At the ML-r2SCAN with HSE06 band edges level, the point defect C(S) in IrAlS (P2₁3, #198) (remark: further charges may be stable) shows an acceptor level (0/-) above E_v of 0.4 eV.

At the ML-r2SCAN+rVV10 level, Pm-3m RuAl(100) on P63/mmc WS2(0001) (remark: this method failed a lab check) shows a separation work of 2.1 J/m^2.

At the ML-r2SCAN level, the a-ZrO₂–HfTa interface, interfacial oxygen 4.5 nm⁻² (remark: a learned potential made the glass; this method failed a lab check) shows a metal gate effective work function of 3.7 eV.

At the ML-r2SCAN+U+rVV10 level, the (011̄2) face of Ra₂YWO₆ (R3̄m, #166) shows a γ_surf of 1.1 J/m^2.

According to ML-HSE06, the point defect V(O) in Pb₅ThTi₄O₁₅ (Cmm2, #35) (remark: further charges may be stable) has a donor level (+/0) above E_v of 2.9 eV.

According to ML-r2SCAN+rVV10 with HSE06 band edges, Fm3̄m Rb₂O(110) on P6₃mc ZnS(101̄0) [4H polytype] has a valence-band edge of Rb₂O above that of ZnS of 1.3 eV.

According to ML-r2SCAN+D3, a-GaGeSiTe (atomic ratio Ga:Ge:Si:Te = 5:32:14:49) (remark: a learned potential made the glass) has an E_form of 0.0 eV per atom.

At the ML-r2SCAN+rVV10 with HSE06 band edges level, the GeO₂(0001) (quartz structure)/Hf(0001) interface shows an electron barrier height of 0.8 eV.

At the ML-r2SCAN+rVV10 level, C₁₀H₁₂N₂O₃S (P1̄, #2) shows a conduction-band effective mass of 7 m₀.

According to ML-r2SCAN, a RhSn contact on 4H-SiC(0001̄) has an interfacial energy γ of 1.3 J/m^2.

At the ML-r2SCAN with HSE06's shift level, a-Al₂₂La₉.₂Ti₇.₃O₆₁.₅ (remark: a learned potential made the glass; this method failed a lab check) shows a predicted Tauc gap of 4.6 eV.

According to ML-r2SCAN, the a-HfSiO₄–crystalline WZrC₂ interface, interfacial oxygen 4.5 nm⁻² (remark: a learned potential made the glass) has an unrelaxed interfacial separation energy per unit area of 1.8 J/m^2.

According to ML-r2SCAN with HSE06 band edges, N on O's site in Sr3W2O9 (C2/c) (in the growth that favours it most) (remark: further charges may be stable) has a formation energy with the Fermi level at midgap of 1.9 eV.

According to ML-r2SCAN+rVV10, the (001) face of SrSbS₂I (P2₁/m, #11) has a valence band maximum below the vacuum level of 6.1 eV.

At the ML-r2SCAN level, amorphous Co59Nb30Ge11 oxide (remark: a learned potential made the glass) shows a static dielectric constant of 15.

According to ML-r2SCAN, KGaGeO₄ (P6₃, #173) has a hole eff. mass of 7 m₀.